Machine-learning estimates, not calculations

* alpha-quartz GeO2 (P3121), V_Ge-C_i complex: surrogate HSE06 energy gain upon v_Ge(-2) + C_i(0) → v_Ge–C_i(-2) 5.21 eV
* theta-Al2O3, C_Al-Li_i complex: estimated HSE06 (remark: shallow levels aren't counted) distance of the 0/-1 level below the conduction band 1.25 eV
* wurtzite AlN (P63mc), Si substituting for Al paired with a Zn_Al substitution: ML-predicted HSE06 binding energy of the neutral pair 5.34 eV
* beta-Ga2O3, nearest-neighbour pair of an interstitial O atom and substitutional C on the O site: ML-HSE06 complex binding energy with E_F at the conduction band's bottom 0.32 eV